Surrogate-model predictions

| Compound | Functional | Remark | Result |
|---|---|---|---|
| cubic SrPd2(100)/cubic LuS(100) junction | ML-estimated r2SCAN+rVV10 | - | work of interfacial separation 1.93 J/m2 |
| scheelite CaWO4(112)/rhombohedral SnSb2Te4(0001) junction | ML-estimated r2SCAN+rVV10 | - | work of interfacial separation 0.28 J/m2 |
| cubic Sc3InN(110)/orthorhombic Ru5Si3(010) junction | ML-estimated r2SCAN+rVV10 | - | work of interfacial separation 3.64 J/m2 |
| fluorite-type PtIn2(111)/cubic YH2(111) junction | ML-estimated r2SCAN+rVV10 | - | work of interfacial separation 1.26 J/m2 |
| rhombohedral CaMgC2O6(10-11)/rhombohedral CaCN2(01-12) junction | ML-estimated r2SCAN+rVV10 | - | work of interfacial separation 0.61 J/m2 |
| cubic ZrIr3(110)/cubic Fe(110) junction | ML-estimated r2SCAN+rVV10 | - | work of interfacial separation 5.05 J/m2 |
| MgF2(110) covered by Os(0001) | ML-estimated r2SCAN+rVV10 | this method failed a lab check: a work of adhesion's change between two substrates | work of separation (WoS) 0.71 J/m2 |
| fcc Pt(110)/L12 ThRh3(110) junction | ML-estimated r2SCAN+rVV10 | - | work of interfacial separation 4.97 J/m2 |
| orthorhombic ZrPtGe(100)/cubic LaMg(100) junction | ML-estimated r2SCAN+rVV10 | - | work of interfacial separation 3.21 J/m2 |
| orthorhombic SrZrO3(001)/tetragonal AgGaS2(101) junction | ML-estimated r2SCAN+rVV10 | - | work of interfacial separation 1.28 J/m2 |
| cubic HfRu(110)/cubic TaIr3(110) junction | ML-estimated r2SCAN+rVV10 | - | work of interfacial separation 5.19 J/m2 |
| Fddd RuGa2(001) on P-6m2 InSe(0001) | ML-estimated r2SCAN+rVV10 | - | work of interfacial separation 0.67 J/m2 |
| rock-salt NdSb(100)/tetragonal K2MgH4(001) junction | ML-estimated r2SCAN+rVV10 | this method failed a lab check: work of separation | work of interfacial separation 0.31 J/m2 |
| B-terminated MgB2(0001) covered by Au(111) | ML-estimated r2SCAN+rVV10 | this method has passed no lab check, and failed one on pairs that react | work of separation (WoS) 2.88 J/m2 |
| NbN(110) covered by Sc(0001) | ML-estimated r2SCAN+rVV10 | this method has passed no lab check, and failed one on pairs that react | work of separation (WoS) 4.15 J/m2 |
| I4/mmm HfH2(101) on P21/c Pt5Se4(001) | ML-estimated r2SCAN+rVV10 | - | work of interfacial separation 1.76 J/m2 |